| crystal | method | remark | n-type SBH [eV] |
|---|---|---|---|
| 1L BiOCl/Tl (10-10) interface | ML-r2SCAN+rVV10 with HSE06 band edges | this method failed a lab check | -0.38 |